README: all listed values are machine-learned estimates of what the stated method would give and should not be cited as calculations or measurements. Some random noise has been added.

With the ML-estimated DFT-r2SCAN functional, the work of separation for a layer of AgMg(110) on a substrate of CuAl2-structured W2B(101) with an amount of sulfur equivalent to 0.62 ML sandwiched between them (remark: not checked against measurements) works out to about 0.9 J m⁻².
Within the ML-estimated DFT-HSE06 approximation, the binding energy (positive means attraction) for neutral pair from neutral constituents for a pair made of Co incorporated on the Si sublattice and an O monovacancy in hafnon (HfSiO4) takes the value 4.95 eV.
Next is Nb at a substitutional site complexed with a Li interstitial in elemental silicon-I, where ML-estimated DFT-HSE06 puts the complex binding energy (neutral defects, > 0 is attractive) at 0.8 eV.
For sulfur at an interstitial site at the junction of Nb2Se3 and Si(110) (remark: an idealized interface), ML-estimated DFT-r2SCAN gives the segregation energy (minimum dopant energy over interface sites minus its energy within the semiconductor) as -3.9 eV.
With the ML-estimated DFT-r2SCAN functional, the interfacial segregation energy for the Mn_i defect at an interface site in the Mg (hcp)/SiGe(110) stack (remark: an idealized interface) works out to about -0.96 eV.
In ML-estimated DFT-r2SCAN, the segregation energy per dopant atom associated with the Mn_i defect at the interface of ScSi on SiGe(100) (remark: an idealized interface) is about -2.9 eV.
The predicted E_b (positive if bound) for neutral defects for Co on Ge's site next to interstitial N in diamond-cubic Ge (Fd-3m), using ML-estimated DFT-HSE06, is 1.4 eV.
For the relaxed separation work for a film of Al(001) on Al-terminated aluminium diboride-structured AlB2(0001) with 6.4 titanium atoms per square nanometre at the interface (remark: this method has passed no lab check, and failed one on pairs that react), the ML-estimated r²SCAN+rVV10 value is 2.57 J m⁻².
With ML-estimated DFT-r2SCAN, the interface segregation energy for an interstitial titanium atom at the interface of VIr3 on Si(111) (remark: an idealized interface) is -2.4 eV.
In this work, the interface segregation energy for an interface between Cr3Si and Si(100) containing carbon substituting for Si (remark: an idealized interface) at the ML-estimated DFT-r2SCAN level is -0.7 eV.
In the ML-estimated DFT-HSE06 description of a substitutional calcium impurity at the cerium site complexed with a substitutional molybdenum impurity at the cerium site in fluorite CeO<sub>2</sub>, the pair binding energy (positive means attraction) for neutral defects is about 1.00 eV.
With the ML-estimated DFT-r2SCAN functional, the segregation energy per atom (most stable interface position minus a position inside the semiconductor) for an interstitial hydrogen atom at the interface of Si(100) with an overlayer of a-Y0.8Al0.2O1.5 (remark: an idealized interface; a learned potential made the glass) works out to about -0.7 eV.
The ML-estimated DFT-HSE06 value of the E_bind for neutral defects (positive if bound) for the (Pd(i)–S(i)) defect complex in Si-I is about 0.7 eV.
